ML-HSE06 gives Zr₂Te (P6̄2m) an estimated band-gap energy of 0.00 eV. ML-HSE06 gives VGaInF₆ (P312) an estimated band-gap energy of 3.08 eV. ML-HSE06 predicts that EuRaNaSi₃O₉ (P2₁2₁2₁) has an estimated band-gap energy of 3.87 eV. ML-HSE06 predicts that Mo₂Y₂O₇ (Pna2₁) has an estimated band-gap energy of 1.34 eV. ML-HSE06 gives CuSr₂O₂I (R3̄m) an estimated band-gap energy of 4.00 eV. ML-HSE06+D3 predicts that SrHSeF (P2₁/m) has an estimated band-gap energy of 3.89 eV. ML-HSE06 predicts that GeIrSe (Pbca) has an estimated band-gap energy of 1.36 eV. ML-HSE06 predicts that NiZrSr₂O₆ (C2/m) has an estimated band-gap energy of 2.46 eV. ML-HSE06 gives Sn₂Sc₂S₇ (Fd3̄m) an estimated band-gap energy of 1.33 eV. ML-HSE06 predicts that MnCr₂Te₄ (Cm) has an estimated band-gap energy of 0.00 eV. ML-HSE06 predicts that Au₂TlNa₃S₆ (C2/m) has an estimated band-gap energy of 1.71 eV. ML-HSE06 predicts that YAsP₂O₈ (C2) has an estimated band-gap energy of 5.91 eV. ML-HSE06 predicts that K7Mo3O13 (Cmc21) has an estimated band-gap energy of 3.10 eV. ML-HSE06 gives Cs2HfS3 (P-1) an estimated band-gap energy of 3.45 eV. ML-HSE06 predicts that MgCaS₂ (R3m) has an estimated band-gap energy of 3.74 eV. ML-HSE06 gives Pb₂Cs₂Te₃ (Pbam) an estimated band-gap energy of 1.40 eV. ML-G0W0 with spin-orbit coupling gives RaLaCuS3 (Cmcm) an estimated band-gap energy of 2.44 eV. ML-GW (G0W0 from HSE06) gives LaCrNi4Ir2O13 (P-6m2) an estimated band-gap energy of 0.63 eV. ML-HSE06 predicts that V₃As₅ (Cm) has an estimated band-gap energy of 0.00 eV. ML-HSE06 gives Ni₂Na₃K₂S₄O₂₀ (R3̄) an estimated band-gap energy of 1.41 eV. ML-HSE06 gives HgCaRb₂Te₄O₁₃ (R3̄m) an estimated band-gap energy of 2.49 eV. ML-HSE06+D3 gives BiV₄InSb₄ (R3m) an estimated band-gap energy of 0.05 eV. ML-HSE06 predicts that K₂SnNiN₆O₁₂ (Fm3̄) has an estimated band-gap energy of 3.42 eV. ML-HSE06 gives Bi₂Mg₂Sr (P2₁) an estimated band-gap energy of 1.04 eV. ML-HSE06 predicts that ordered Ba₀.₅Sr₀.₅F₂ (P4/mmm) has an estimated band-gap energy of 8.48 eV. ML-HSE06 gives LiNbO3 (R-3) an estimated band-gap energy of 5.54 eV. ML-HSE06 predicts that Bi₈Yb₄I₃ClO₁₆ (C2/c) has an estimated band-gap energy of 2.71 eV. ML-HSE06 gives Tl3Na2US6 (C2/m) an estimated band-gap energy of 1.65 eV. ML-GW (G0W0 from r2SCAN) gives H19C11S2N5 (C2/c) an estimated band-gap energy of 5.63 eV. ML-HSE06 predicts that CsBaPaTe4S10 (P-1) has an estimated band-gap energy of 1.56 eV. ML-HSE06 predicts that W₃Li₆Se₈O₄ (P2₁/c) has an estimated band-gap energy of 1.91 eV. ML-HSE06 predicts that HfInCsBr₆ (F4̄3m) has an estimated band-gap energy of 3.63 eV.